These calculated values have been blurred a little, so none is exact

Task: estimate the approximate HSE06 result for the yttrium-tungsten pair (YHf–WHf) in monoclinic HfO2.
Answer: (-1/-2) defect level above the top of the valence band 4.94 eV

Task: estimate the approximate HSE06 result for the yttrium-fluorine pair (YZr–FO) in zircon-type ZrSiO4.
Answer: pairing energy (positive = bound) for (F_O–Y_Zr)^0 from F_O^+1 + Y_Zr^-1 0.26 eV

Q: What does approximate HSE06 give for the tin-fluorine pair (SnZn–FO) in ZnO?
A: The pairing energy (positive = bound) for neutral defects is 0.48 eV.

Task: estimate the approximate HSE06 result for the vacancy-sulfur pair (VP–SP) in InP (remark: the host may rearrange around S_P–v_P(0)).
Answer: (+2/0) defect level above the top of the valence band 1.22 eV

Q: What does approximate HSE06 give for the oxygen-silicon pair (O_i–Si_Hf) in ZrHfO4 (Pc) (chemically ordered alloy) (remark: the host may rearrange around O_i(+2))?
A: The pairing energy (positive = bound) for Fermi level at the host's own trapped hole's level is 0.93 eV.

Task: estimate the approximate HSE06 result for the chlorine-carbon pair (ClO–CO) in monoclinic ZrO2 (remark: a level of C_O–Cl_O may be missing).
Answer: (-1/-2) defect level above the top of the valence band 5.21 eV

Q: What does approximate r²SCAN give for migration of the Sn_Al–V_Al pair in Al?
A: The 3D migration barrier is 1.49 eV.

Q: What does approximate HSE06 give for the vacancy-carbon pair (VN–CB) in c-BN (remark: C_B–v_N can rearrange into a lower defect; v_N can rearrange into a lower defect)?
A: The pairing energy (positive = bound) for (C_B–V_N)^+1 from C_B^+1 + V_N^0 is 1.74 eV.

Q: What does approximate HSE06 give for the magnesium-aluminum pair (MgC–AlC) in diamond (C)?
A: The (+1/0) defect level above the top of the valence band is 0.8 eV.

Q: What does approximate HSE06 give for the phosphorus-niobium pair (PS–NbMo) in molybdenite (MoS2) (P63/mmc)?
A: The (-1/-2) defect level above the top of the valence band is 0.75 eV.

Task: estimate the approximate HSE06 result for the fluorine-beryllium pair (F_i–Be_Ga) in GaN (remark: Be_Ga–F_i can rearrange into a lower defect; F_i can rearrange into a lower defect).
Answer: pairing energy (positive = bound) for (Be_Ga–F_i)^-1 from Be_Ga^-1 + F_i^0 1.36 eV

Task: estimate the approximate r²SCAN result for Bi migration by the vacancy mechanism in SiC (F-43m) (3C, on Si's site, paired with a vacancy of Si, charge -1, unpaired electrons: 2) (remark: The final single points moved r2SCAN's barrier by +0.19 eV, so it depends on the k-points, or on which electronic state a run finds; At the lowest form or the saddle a carrier is only weakly bound, and spreads over much of the supercell; In HSE06 the form with 0 unpaired electrons is 0.09 eV lower, and its own barrier is 4.93 eV).
Answer: 3D migration barrier 4.35 eV